Estimated by a model fitted to DFT

crystal; functional; remark; work of separation [J/m²]
hexagonal SrPd5(10-10)/chalcopyrite CaGeN2(101) junction; ML-predicted r2SCAN+rVV10; this method failed a lab check: work of separation; 2.26
monoclinic Y2MoO6(010)/rhombohedral Ga2O3(01-12) junction; ML-predicted r2SCAN+rVV10; -; 2.05